Machine-learning estimates, not calculations

{"compound": "2H-tungsten diselenide", "system": "complex formed by substitutional lanthanum on the tungsten site and substitutional silicon on the tungsten site", "method": "ML-predicted HSE06", "remark": "shallow levels aren't counted", "ε(0/-1) − Ev [eV]": 0.43}